Calculated results with some random noise added

Within approximate hybrid DFT (HSE06), a Nb(Hf)-Zr(Hf) pair in monoclinic HfO2 in P2_1/c is found to have an Eb (Fermi energy at mid-gap, energy cost of separating the pair) of 0.18 eV.

Within approximate hybrid DFT (HSE06), a S(C)-F(i) pair in 4H-SiC in P6_3mc is found to have an Eb (S(C)^+1 + F(i)^-1 ⇌ (S(C)–F(i))^0, energy cost of separating the pair) of 0.96 eV.